Approximate values from a learned model for real and hypothetical materials:

| formula | method | remark | n-SBH [eV] |
|---|---|---|---|
| OsO2/AlN(000-1) | ML-r2SCAN with HSE06 band edges | this method failed a lab check | 3.9 |
| Sc5Si3/diamond(110) | ML-r2SCAN with HSE06 band edges | this method failed a lab check | 4.3 |
| ZrRu2/InGaAs2(001) | ML-r2SCAN with HSE06 band edges | this method failed a lab check | -0.1 |
| Hf5Ga3 on GaP(001) | ML-r2SCAN with HSE06 band edges | this method failed a lab check | 1.0 |
| SrVO3/ZnTe(001) | ML-r2SCAN with HSE06 band edges | this method failed a lab check | 1.4 |
| NiGa/ZnS(001) | ML-r2SCAN with HSE06 band edges | this method failed a lab check | 1.4 |
| TaPd2 on Si(001), with segregated S | ML-r2SCAN with HSE06 band edges | this method failed a lab check | 0.5 |
| Hf5Ge3/H-terminated diamond(111) | ML-r2SCAN with HSE06 band edges | this method failed a lab check | 4.8 |